Approximate values from a learned model for possibly hypothetical materials

We ran ML-HSE06 on Ba<sub>Cs</sub> in CsAsSe<sub>2</sub> (space group #61) (remark: further charges may be stable) and found that its transition level above valence band (+1/0) is 1.45 eV.